The numbers that follow are not calculations or measurements: all are machine-learned estimates of what the specified method would give. Some random noise has been added.

If estimated HSE06 is used for a dopant-vacancy complex of composition MgZn2V in germanium, the resulting total binding energy (energy released on assembling the neutral cluster from isolated neutral defects) is 3.35 eV.
The binding energy (cost of moving the two defects far apart, all species neutral) obtained with estimated HSE06 for a defect pair in SiGe, ordered as zinc blende (the real alloy is random) with Nb on the Si sublattice next to one N atom in an interstitial position is 2.9 eV.
With exchange and correlation described by estimated HSE06, the neutral-pair binding energy for interstitial H with Mg on the Ge sublattice as its nearest neighbour in germanium is 2.0 eV.
Here the interstitial-to-cluster binding energy for the defect in Ge (Fd-3m) made by adding interstitial Au to a dopant-vacancy complex of composition Ga2V (remark: all defects neutral) is given by estimated HSE06 as about 4.4 eV.
System: the dopant-decorated vacancy As3V in silicon with O at an interstitial site attached; functional: estimated HSE06; interstitial detachment energy (cost of moving the added interstitial far from the cluster, all species neutral): about 1.3 eV.
The binding energy (separated minus paired, all defects neutral) obtained with estimated HSE06 for the first-neighbour pair formed by La on the Ge sublattice and an interstitial N atom in SiGe, ordered as zinc blende (the real alloy is random) is about 2.5 eV.
If estimated HSE06 is used for the nearest-neighbour configuration of Be on a host lattice site and a single Ru atom replacing Si in silicon, the resulting neutral-pair binding energy is 0.9 eV.
In the estimated HSE06 description of the nearest-neighbour pair of Ag at an interstitial site and substitutional Sb in germanium, the pairing energy (isolated neutral defects minus neutral pair, positive if bound) is 0.51 eV.
With the estimated HSE06 functional, the defect-defect binding energy for SiGe (F-43m) with vanadium occupying one Si site sitting right next to a single Co interstitial (remark: all defects neutral) works out to about 1.0 eV.
Method: estimated HSE06; property: binding energy (drop in energy from two distant neutral defects to one neutral pair); structure: the first-neighbour pair formed by Sc substituting for Si and substitutional Zr on the Si site in Si; value: 2.3 eV.
Density functional theory with estimated HSE06 puts the defect-pair binding energy (all species neutral, positive for attraction) for one Cl atom in an interstitial position adjacent to a single H interstitial in Si (Fd-3m) at 1.0 eV.
In the case of a complex of a substitutional vanadium atom and Se on the Ge sublattice at nearest-neighbour separation in Ge (Fd-3m), the neutral binding energy (referenced to the two isolated neutral defects, positive if pairing is favoured) from estimated HSE06 is about 1.69 eV.
